# Output of a DFT surrogate for possibly hypothetical materials (not first-principles results)

## Ba₃Lu₂O₇ (#139), (101) surface plane
ML-r²SCAN results
WF: 4.01 eV

## BaTl2SiFeS3 (Cm)
ML-r²SCAN results
remark: without LO-TO splitting
highest-frequency Γ mode without LO–TO splitting: 483 cm^-1

## Y2IrTl (Fm-3m), (311) surface
ML-r²SCAN results
H₂O adsorption energy using the regularized-restored SCAN (r²SCAN) functional: -0.91 eV

## non-crystalline Si₀.₅₂Ca₀.₃₇B₀.₁₁O₁.₅₇
ML-r2SCAN+rVV10 results
remark: a learned potential made the glass
density: 2.64 g cm⁻³